These calculated values have been blurred a little, so none is exact

approximate HSE06 gives one Zn atom in place of a host Ga atom in the first coordination shell of Li substituting for Zn in InGaZnO4 (P2/m) (an ordered alloy) a stabilization energy of the pair in Li_Zn(0) + Zn_Ga(0) → Li_Zn–Zn_Ga(0) of -0.3 eV. approximate HSE06 predicts that W on Hf's site next to a vacancy of Zr in HfZrO4 (Pc) (an ordered alloy) (remark: some electrons of W_Hf–v_Zr(-7) may be the host's own; W_Hf–v_Zr(-7) may not be converged; some electrons of W_Hf(-3) may be the host's own; v_Zr can rearrange into a lower defect; a level of W_Hf–v_Zr may be missing) has a binding energy for W_Hf(-3) + v_Zr(-4) → W_Hf–v_Zr(-7) of -1.17 eV. approximate HSE06 gives a complex of substitutional F on the O site and the Hf_Si substitutional defect at nearest-neighbour separation in low quartz (SiO2) a binding energy (positive if they attract) (F_O(+1) + Hf_Si(0) → F_O–Hf_Si(+1)) of 1.18 eV. approximate HSE06 predicts that a N_O substitution next to strontium substituting for hafnium in polar orthorhombic HfO2 (Pca21) has a binding energy (attraction positive) for N_O(0) + Sr_Hf(-2) → N_O–Sr_Hf(-2) of -0.38 eV. approximate HSE06 gives the nearest-neighbour pair of P occupying one C site and Cl on the C sublattice in 4H-SiC a binding energy (positive if they attract) (between neutral defects) of 0.5 eV. approximate HSE06 gives Ge on Ga's site next to interstitial H in wurtzite GaN a binding energy at E_F = mid-gap of -0.07 eV. approximate HSE06 predicts that the nearest-neighbour pair of F substituting for O and substitutional Ga on the Al site in α-Al2O3 (remark: some electrons of Ga_Al(-2) may be the host's own) has an energy released by the reaction F_O(+1) + Ga_Al(-2) → F_O–Ga_Al(-1) of 2.27 eV. approximate HSE06 gives the F_O-In_Ga complex in β-Ga2O3 a pair binding energy for a Fermi level at the host's own trapped hole's level of 0.13 eV. approximate HSE06 gives a Zn atom occupying a Si site paired with an extra, interstitial Ni atom in silicon a complex binding energy, Zn_Si(0) + Ni_i(0) → Zn_Si–Ni_i(0) of 0.97 eV. approximate HSE06 gives the Be_B-Mg_B pair in c-BN a stabilization energy of the pair in Be_B(-1) + Mg_B(0) → Be_B–Mg_B(-1) of 0.57 eV. approximate HSE06 predicts that the Hf_Ge-Y_Ge pair in alpha-quartz GeO2 (P3121) (remark: the host may rearrange around Hf_Ge–Y_Ge(+1); a lower state of Hf_Ge–Y_Ge(+1) may be missing; Y_Ge can rearrange into a lower defect; the host may rearrange around Y_Ge(+1)) has a binding energy (positive if they attract) (Hf_Ge(0) + Y_Ge(+1) → Hf_Ge–Y_Ge(+1)) of 0.24 eV. approximate HSE06 predicts that a nearest-neighbor pair of an extra, interstitial O atom and F replacing an O atom in hexagonal La2O3 (remark: the host may rearrange around F_O–O_i(+2)) has a charge-conserving binding energy for F_O(+1) + O_i(+1) → F_O–O_i(+2) of -0.23 eV.